These calculated values have been blurred a little, so none is exact

Formula  Space group  Case  Theory  Remark  Pair binding energy (energy cost of separating the pair) for neutral defects [eV]
c-In2O3  -  F–F defect pair (F_O–F_O)  approximate HSE  -  0.32
α-Al2O3  R-3c, rhombohedral  vacancy–Hf defect pair (v_Al–Hf_Al)  approximate HSE  v_Al can rearrange into a lower defect  6.86